Machine-learning estimates for real and hypothetical materials.

When orthorhombic Ag$_2$SeO$_3$ (space group Cmc2$_1$, #36) is calculated with ML-r2SCAN shifted to the HSE06 gap, the Abbe number is 19.7.